Estimates for ideal, clean interfaces

## CsCl-type NdCd (100) covered by orthorhombic V3B4 (001)
ML-predicted r2SCAN+rVV10 results
work of separation: 3.1 J/m²